Estimates from a network trained on simulations for known or invented materials (not simulated directly).

| Compound | Symmetry | System | Method | Remark | Result |
|---|---|---|---|---|---|
| amorphous Sb70Ni24Al6 oxynitride with 46% N | - | - | ML-r²SCAN with HSE06's shift | a learned potential made the glass; this method failed a lab check | predicted Tauc gap energy E$_{T}$ 2.49 eV |
| Ac$_{2}$O$_{10}$Rb$_{2}$Zr$_{3}$ | #139 | - | ML-DFT-r2SCAN | - | CBM effective mass 0.63 m0 |
| bilayer HfTe2 | - | - | ML-r²SCAN+rVV10 | this method failed a lab check | energy per unit area required to separate the layers 0.310 J/m² |
| AuIn$_{2}$Li$_{2}$ | #166 | - | ML-DFT-r2SCAN | - | predicted band-gap energy 0.00 eV |
| crystalline MoYN$_{2}$/amorphous Al$_{2}$O$_{3}$ gate stack | - | - | ML-DFT-r2SCAN | a learned potential made the glass | work of adhesion W$_{ad}$ for rigid separation 1.96 J/m² |
| La2Ti4Tl3VCo3S15 | P21/c | - | ML-DFT-HSE06 | - | ΔH$_{f}$ -1.37 eV per atom |
| Ge/Si$_{0.84375}$Ge$_{0.15625}$ heterostructure on Si$_{0.03125}$Ge$_{0.96875}$(001) | - | - | ML-HSE06+SOC | this method failed a lab check | VBO (Ge relative to Si$_{0.84375}$Ge$_{0.15625}$) 0.45 eV |
| tetragonal Bi$_{2}$OS$_{2}$(001) with an orthorhombic FeAl$_{3}$Si$_{2}$(001) overlayer | - | - | ML-r²SCAN+rVV10 with HSE06 band edges | this method failed a lab check | n-type SBH -0.43 eV |
| RhSnY | #194 | - | ML-DFT-r2SCAN | - | ΔH$_{f}$ -0.87 eV per atom |
| amorphous Y$_{0.9}$Hf$_{0.1}$O$_{1.13}$N$_{0.28}$/In$_{2}$AsP stack | - | - | ML-r²SCAN with hybrid band edges | a learned potential made the glass; this method failed a lab check | electron tunneling barrier 2.37 eV |
| InSc/amorphous ZrO$_{2}$ gate stack | - | - | ML-DFT-r2SCAN | a learned potential made the glass | work of adhesion W$_{ad}$ for rigid separation 3.18 J/m² |
| F$_{12}$MgNOSc$_{3}$ | #2 | - | ML-DFT-r2SCAN | - | high-frequency dielectric constant ε$_{∞}$ (r2SCAN) 2.28 |
| cubic GaN(110)/tetragonal Ga$_{2}$AsP(001) [zincblende (100)] heterostructure | - | - | ML-r²SCAN+rVV10 with HSE06 band edges | - | VBO (GaN relative to Ga$_{2}$AsP) -1.28 eV |
| LiTiRhSi | P1 | - | ML-DFT-r2SCAN | - | high-frequency dielectric constant ε$_{∞}$ (r2SCAN) 20.8 |
| Ta2MoC2 | P63/mmc | (10-11) surface | ML-DFT-r2SCAN | - | work function φ 4.04 eV |
| Ag$_{2}$Ba$_{2}$Cu$_{5}$Li$_{5}$S$_{4}$ | #148 | - | ML-DFT-r2SCAN | - | ΔH$_{f}$ -0.83 eV per atom |
| Ac$_{2}$CuO$_{8}$Os | #2 | - | ML-DFT-HSE06 | - | predicted band-gap energy 1.27 eV |
| glassy MgHfBAlO$_{x}$N$_{y}$ (Mg:Hf:B:Al = 38:35:14:13, O:N = 62:38) | - | - | ML-r²SCAN+rVV10 | a learned potential made the glass | material density 5.92 g/cm^3 |
| β-In$_{0.25}$Ga$_{1.75}$O$_{3}$/β-Al$_{1.25}$In$_{0.25}$Ga$_{0.5}$O$_{3}$ heterostructure on β-Ga$_{2}$O$_{3}$(010) | - | - | an ML model of a dielectric-dependent hybrid+SOC | this method failed a lab check | VBO (β-In$_{0.25}$Ga$_{1.75}$O$_{3}$ relative to β-Al$_{1.25}$In$_{0.25}$Ga$_{0.5}$O$_{3}$) 0.10 eV |
| O$_{4}$SiSr$_{2}$ | #5 | $\mathrm{O_{i}}$ | ML-r²SCAN with HSE06 band edges | further charges may be stable | transition level ε(+/0) measured from the VBM 0.89 eV |
| AuCu$_{2}$GaIn$_{2}$Sc$_{2}$ | #115 | - | ML-DFT-r2SCAN | - | shear modulus G 40.4 GPa |
| (1 1 0)-oriented MnNi$_{12}$Sb$_{3}$ surface | #123 | - | ML-DFT-r2SCAN | - | work function φ 4.40 eV |
| Nb$_{2}$O$_{6}$Sc | #136 | - | ML-PBEsol+U | - | ε$_{inf}$ 6.91 |
| cubic C(100) deposited on cubic LuMg(111) | - | - | ML-r²SCAN+rVV10 | this method failed a lab check | work per unit area to separate the interface into two free surfaces 4.47 J/m² |